# Predictions of a model fitted to DFT (not first-principles results)

ML-DFT (r2SCAN) run on CuCd2GaSe4 (I-4) finished: optical dielectric constant calculated with r2SCAN = 8